Surrogate-model predictions

Calculations on tetragonal Ti2N(110)/cubic TbTe(100) with surrogate r²SCAN+rVV10 yield an ideal work of separation (W_sep) of 2.03 J m⁻².